## I-42d SiO2(101) on I4/mmm Ca4P2O(001)
ML-r2SCAN+rVV10 with HSE06 band edges results
valence band offset ΔEv (positive if lower in the substrate): -4.67 eV

## NaLa3GeS3 in I4132
ML-HSE results
predicted Eg: 0.29 eV

## glassy silicon barium oxynitride (Si0.9Ba0.1O0.438N0.975)
ML-r²SCAN results
remark: a learned potential made the glass
static relative permittivity: 8.4

## AgMg (110)/rutile-structured ZnF2 (100) stack
ML-r2SCAN+rVV10 with HSE06 band edges results
n-SBH: 0.68 eV

## Ti2YCeLa2O10 in P21/c
ML-HSE results
ion-clamped dielectric constant: 4.49

## Tl (0001)/rock salt-structured BaO (110) stack
ML-r2SCAN+rVV10 with HSE06 band edges results
n-SBH: 0.67 eV

## La8Nb7VO32 in P2, V on La's site
ML-DD-RSH-CAM results
remark: further charges may be stable
(-/0) acceptor level above the valence band: 3.90 eV

## tetragonal NbPd3 (101) contact to hexagonal BaNiO3 (10-10)
ML-r2SCAN+rVV10 with HSE06 band edges results
remark: this method failed a lab check
n-SBH: 0.42 eV

## glassy P0.46Al0.31Ba0.23O1.84
ML-r2SCAN+rVV10 results
remark: a learned potential made the glass
Young's modulus of elasticity: 50.2 GPa

## MoZr2N4(221) slab in Cmmm
ML-BEEF-vdW, on RPBE's structures results
BEEF-vdW-computed energy of adsorption for COOH: -1.05 eV

## Fr10Cs5Nb3S12F6 in I-42m
ML-r2SCAN+rVV10 results
electron band mass: 1.66 mₑ

## Pt2GaSb in Pmmn, (001) surface
ML-RPBE results
energy of hydrogen adsorption with the revised Perdew–Burke–Ernzerhof (RPBE) functional: -0.04 eV

## glassy GeSiOx (Ge:Si = 84:16)
ML-r2SCAN+rVV10 results
remark: a learned potential made the glass
Young's modulus of elasticity: 46.2 GPa

## NbS4 in P21/c
ML-HSEsol results
enthalpy of formation: -0.70 eV/atom

## Y4Ca4NaK3F24 in P42nm
ML-r²SCAN results
electron band mass: 0.67 mₑ

## KCs2AsF6 in Fm-3m, for T = 300 K
ML-r2SCAN+rVV10 results
kL (no isotope scattering): 0.95 W m-1 K-1